Machine-learning estimates for known or invented materials:

Task: estimate the ML-r2SCAN+rVV10 result for Zr₉TiAl₃N₈ (I4mm).
Answer: net moment 0.000 μB per atom

Task: estimate the ML-r²SCAN result for HfWO₄ (C2/c).
Answer: net moment 0.001 μB per atom

Task: estimate the ML-r2SCAN+U+rVV10 result for Rb₂UCl₅ (Pnma).
Answer: net moment 0.385 μB per atom

Task: estimate the ML-r²SCAN result for NaLu₂BiW₂O₁₂ (C2/c).
Answer: net moment 0.000 μB per atom